Machine-learning estimates, not calculations

Calculations on Ta3S2(010)/Hf5Ge3(10-10) with ML-r²SCAN+rVV10 yield an interfacial work of separation of 2.1 J m⁻².
With ML-r²SCAN+rVV10, we obtain for TbHg(100)/RbHoSe2(10-14) (remark: this method failed a lab check: work of separation) an interfacial work of separation of 1.31 J m⁻².
Calculations on Pbca ZnSb(100) on I4/mmm Th2N2Te(102) with ML-r²SCAN+rVV10 yield an interfacial work of separation of 0.46 J m⁻².
Calculations on Fm-3m Ca(100) on P4/nmm LaCuOSe(101) with ML-r²SCAN+rVV10 (remark: this method failed a lab check: work of separation) yield an interfacial work of separation of 1.6 J m⁻².
Calculations on I-42d SiO2(110) on Fm-3m CsF(110) with ML-r²SCAN+rVV10 yield an interfacial work of separation of 0.63 J m⁻².
With ML-r²SCAN+rVV10, we obtain for P-6m2 TaN(10-10) on R-3m SrSn2As2(0001) an interfacial work of separation of 0.53 J m⁻².
Calculations on SmRh(100)/Pd4S(001) with ML-r²SCAN+rVV10 yield an interfacial work of separation of 4.04 J m⁻².
With ML-r²SCAN+rVV10, we obtain for C2/m Ni3Sn4(001) on R-3m Bi2GeTe4(0001) (remark: this method failed a lab check: work of separation) an interfacial work of separation of 0.75 J m⁻².